# ML estimates for known or invented materials

[ML-r²SCAN+rVV10] AgInO₂(011̄2) (R3̄m) grown on BaS(100) (Fm3̄m) (remark: this method failed a lab check): work of separation (WoS) = 0.76 J/m²
[ML-DFT-r2SCAN] InTaO4 (space group P2/c), (121) surface: ionization energy = 7.24 eV